Machine-learning estimates, not calculations

{"compound": "InGaAs2(100) [P-4m2] [zincblende (110)]/RbYS2(10-14) [R-3m] interface", "method": "ML-r2SCAN+rVV10", "work of interfacial separation [J m-2]": 0.49}
{"compound": "MoO2(101) [P42/mnm]/Ba5Ta4O15(0001) [P-3m1] interface", "method": "ML-r2SCAN+rVV10", "remark": "this method failed a lab check: work of separation", "work of interfacial separation [J m-2]": 0.66}
{"compound": "Co2FeAl(110) [Fm-3m]/Ru(0001) [P63/mmc] interface", "method": "ML-r2SCAN+rVV10", "work of interfacial separation [J m-2]": 5.25}
{"compound": "Fm-3m CoSi2(110) on I4/mcm Hf2Ge(112)", "method": "ML-r2SCAN+rVV10", "work of interfacial separation [J m-2]": 3.81}
{"compound": "Ca(111)/LaScO3(001)", "method": "ML-r2SCAN+rVV10", "remark": "this method failed a lab check: a work of adhesion's change between two substrates", "work of separation (WoS) [J m-2]": 1.16}
{"compound": "C2/m CoGe(100) on I4/mcm Cr5B3(101)", "method": "ML-r2SCAN+rVV10", "work of interfacial separation [J m-2]": 4.28}
{"compound": "YPtSb(110) [F-43m]/AlTaO4(010) [Pbcn] interface", "method": "ML-r2SCAN+rVV10", "work of interfacial separation [J m-2]": 1.2}
{"compound": "Pm-3m Fe4N(100) on P4/mmm TiAlN2(110) [rock salt (100)]", "method": "ML-r2SCAN+rVV10", "work of interfacial separation [J m-2]": 3.19}